Q: What does ML-r2SCAN+rVV10 with HSE06 band edges give for Pm-3m SrMnO3(111) on Pm-3m CsCl(110)?
A: The barrier height for holes going from SrMnO3 to CsCl is 0.98 eV.

Task: estimate the ML-r2SCAN result for amorphous Al0.32Hf0.25Si0.22Ba0.21O1.63 (remark: a learned potential made the glass).
Answer: static dielectric constant 10.6

Task: estimate the ML-HSE06+SOC result for the Si0.96875Ge0.03125/Ge0.9375Sn0.0625 interface, coherently strained to (001)-oriented Si0.6875Ge0.3125 (remark: this method failed a lab check).
Answer: barrier height for electrons going from Si0.96875Ge0.03125 to Ge0.9375Sn0.0625 0.51 eV

Task: estimate the ML-r2SCAN result for amorphous Si6Se76S18 (remark: a learned potential made the glass).
Answer: static dielectric constant 6.93

Q: What does ML-r2SCAN+rVV10 give for a (0001) slab of YCsTe2 (P63/mmc)?
A: The VBM depth below vacuum is 1.61 eV.

Q: What does ML-HSE06+SOC give for the Si0.40625Ge0.59375/Si0.90625Ge0.09375 interface, coherently strained to (001)-oriented Si (remark: this method failed a lab check)?
A: The barrier height for holes going from Si0.40625Ge0.59375 to Si0.90625Ge0.09375 is 0.53 eV.

Q: What does ML-r2SCAN+rVV10 give for R-3m KErTe2(10-14) on I-4 ZnAl2Se4(100) (remark: this method failed a lab check)?
A: The work of separation per unit area is 0.24 J/m2.

Task: estimate the ML-r2SCAN result for a neutral Zn vacancy in ScZnSn (P-62m) (Zn-rich).
Answer: energy of formation 0.26 eV

Task: estimate the ML-r2SCAN result for Ba4NiH8 (Pm-3m).
Answer: bulk modulus B_0 34.0 GPa

Q: What does an ML model of the study of adsorption in HSE06 (starting from r2SCAN's structures) give for a (114) slab of Pt8Ca3 (Immm)?
A: The hydrogen adsorption energy calculated with the HSE06 hybrid functional is -0.88 eV.

Task: estimate the ML-r2SCAN with HSE06 band edges result for an Al substitutional on Ge (AlGe) in ZnCu2GeSe2S2 (Pmn21) (under the most favorable growth conditions for the defect) (remark: further charges may be stable).
Answer: formation energy with the Fermi level at midgap 0.28 eV

Task: estimate the ML-r2SCAN result for RhPd2S2 (Ibam).
Answer: ΔH_f -0.39 eV per atom